Compound	Space group	Method	Optical index n
LiNaSi$_{10}$O$_{21}$	P$\bar{1}$	ML-HSE	1.490
BiSiI$_3$	R3m	ML-r²SCAN, of the electrons alone, at long wavelengths	2.93